formula & space group & system & functional & result \\
\hline
Rh5OIn6 & R-3m & (01-15) surface plane & an ML model of the study of adsorption in HSE06 (starting from r²SCAN's structures) & adsorption energy of H2O by HSE06 -0.5 eV \\
ordered Ba2Zr0.8Ti0.2S4 & I4/m & (1 1 0) surface plane & ML-RPBE & adsorption energy of O by RPBE 0.9 eV \\